We used a machine-learned model to estimate what the named method would give for every value below; these are not calculations or measurements. Some random noise has been added.

As for an interface holding 2.7e14 atoms/cm² of Mg between Ir(111) and B-type pentoxide-type Nb2O5(110) (remark: not checked against measurements), the relaxed work of adhesion with ML-r2SCAN comes out at 1.8 J/m2.
According to ML-r2SCAN, the dopant segregation energy (best interface site relative to the semiconductor interior, negative if the interface is preferred) for a single S atom replacing Si at the interface between V4As3 and Si(111) (remark: an idealized interface) equals -2.1 eV.
Checked the ML-HSE06 neutral-pair binding energy for the first-neighbour pair formed by an interstitial Mn atom and an interstitial Cl atom in silicon and got 0.4 eV.
This section concerns the Ru_i defect and one Cd atom in place of a host Ge atom on neighbouring sites in SiGe (F-43m), whose pair dissociation energy (energy needed to split the neutral pair into isolated neutral defects) in ML-HSE06 is 1.6 eV.
For reference, the ML-r2SCAN relaxed interfacial work of separation for a film of Pb(111) on Ti-ended 211 MAX-type Ti2AlC(0001) with O at a dose of 5.5e14 cm^-2 at the interface (remark: not checked against measurements) is 0.8 J/m².
The ML-HSE06 data give the pair binding energy for Ni at an interstitial site immediately neighbouring substitutional Si on the In site in In2O3 (remark: all defects neutral) as 0.6 eV.
What does ML-r2SCAN give for the interfacial work of separation (both surfaces relaxed, impurity retained by the one that binds it more strongly) of the In(101)/Al-ended 211 MAX-type Ta2AlC(0001) interface after the addition of a sheet density of 2.0e14 P atoms per cm² (remark: not checked against measurements)? 0.8 J/m2.
The ML-HSE06 number for the neutral-pair binding energy (positive when the pair is more stable than its separate neutral parts) of the first-neighbour pair formed by an interstitial Pt atom and substitutional Fe on the Zn site in ZnO is 0.9 eV.
The trap binding energy (last interstitial only, all species neutral, positive if trapped) that ML-HSE06 assigns to a single Ni interstitial attached to a vacant site bordered by one S in substitutional positions in Ge (Fd-3m) is 3.08 eV.
Within the ML-HSE06 approximation, the pair binding strength (energy by which the neutral pair lies below its separate neutral constituents) for a defect pair in bulk 2H-WS2 with the Ru_i defect next to the Se-on-S substitution takes the value 0.0 eV.
System: Na occupying one Si site and a single S atom replacing Si on neighbouring sites in Si (Fd-3m) (remark: all defects neutral); functional: ML-HSE06; pairwise binding energy: 2.9 eV.
Next is the nearest-neighbour configuration of the Mn_Ge substitutional defect and one P atom in place of a host Ge atom in germanium, where ML-HSE06 puts the pair dissociation energy (energy needed to split the neutral pair into isolated neutral defects) at 2.0 eV.
Here the separation energy per unit area (after relaxation, impurity kept on the side that minimizes the energy) for Mo(110) bonded to ZrO2(101) (tetragonal zirconia structure) with 11.7 atoms/nm² of S in between (remark: this method failed a lab check: a work of adhesion's change between two substrates) is given by ML-r2SCAN+rVV10 as 0.5 J/m2.
The ML-HSE06 binding energy for the nearest-neighbour pair of the S_i defect and Cu at an interstitial site in SiGe (F-43m) (remark: all defects neutral) is 1.1 eV.
